According to ML-r²SCAN+rVV10, Hf2S(10-10) with a ZrPtGe(100) overlayer (remark: this method failed a lab check) has a work of separation of 3.2 J/m². At the ML-r²SCAN+rVV10 level, K2HgO2(001) with a CaF2(111) overlayer (remark: this method failed a lab check) shows a work of separation of 0.2 J/m². At the ML-r²SCAN+rVV10 level, Cu2SnTe3(010) with a La2O2Te(101) overlayer, fit 3 (remark: this method failed a lab check) shows a work of separation of 0.5 J/m². According to ML-r²SCAN+rVV10, AgCl(100) with a KF(100) overlayer (remark: this method failed a lab check) has a work of separation of 0.4 J/m². According to ML-r²SCAN+rVV10, trigonal Si3N4(10-10) with a PbTe(100) overlayer (remark: this method failed a lab check) has a work of separation of 1.2 J/m². At the ML-r²SCAN+rVV10 level, Pm-3m BaSnO3(110) on F-43m InSb(110) (remark: this method failed a lab check) shows a work of separation of 1.0 J/m². According to ML-r²SCAN+rVV10, BaAg2(011) with a ZnPtF6(01-12) overlayer (remark: this method failed a lab check) has a work of separation of 2.6 J/m². According to ML-r²SCAN+rVV10, P63/mmc Mg(0001) on Fddd RuGa2(111) (remark: this method failed a lab check) has a work of separation of 1.9 J/m². At the ML-r²SCAN+rVV10 level, BaZnF4(010) with a Rb2Se(110) overlayer (remark: this method failed a lab check) shows a work of separation of 0.5 J/m². At the ML-r²SCAN+rVV10 level, Fe3Si(100) with a Ti2AlN(10-10) overlayer (remark: this method failed a lab check) shows a work of separation of 2.9 J/m². According to ML-r²SCAN+rVV10, PbClF(001) with a Pb2ZrTiO6(100) [perovskite (110)] overlayer (remark: this method failed a lab check) has a work of separation of 0.9 J/m². According to ML-r²SCAN+rVV10, Cmcm NbB(001) on Fm-3m GeTe(100) (remark: this method failed a lab check) has a work of separation of 2.4 J/m². At the ML-r²SCAN+rVV10 level, R-3m NaScO2(10-14) on R-3m PtCoO2(0001), fit 3 (remark: this method failed a lab check) shows a work of separation of 2.3 J/m². According to ML-r²SCAN+rVV10, P4/nmm LaCuOS(001) on P-4m2 AlGaAs2(112) [zincblende (110)] (remark: this method failed a lab check) has a work of separation of 1.1 J/m². At the ML-r²SCAN+rVV10 level, Si(110) with a Li2PdO2(001) overlayer (remark: this method failed a lab check) shows a work of separation of 1.2 J/m². According to ML-r²SCAN+rVV10, Fm-3m SrS(100) on I41md NbAs(001) (remark: this method failed a lab check) has a work of separation of 1.5 J/m².